Rough figures, taken from calculations and perturbed at random

When titanium replacing a hafnium atom beside lutetium on the hafnium site in monoclinic HfO2 is calculated with approximate HSE06, the pair binding energy (Lu_Hf(-1) + Ti_Hf(0) → Lu_Hf–Ti_Hf(-1)) is 0.35 eV.

When a complex of As replacing a N atom and an extra, interstitial Li atom in wurtzite GaN is calculated with approximate HSE06, the binding energy with pair and constituents neutral is 0.75 eV.

We ran approximate HSE06 on the Al_Si substitutional defect directly beside the H interstitial in 4H-SiC and found that its complex binding energy with E_F at the valence band's top is 1.22 eV.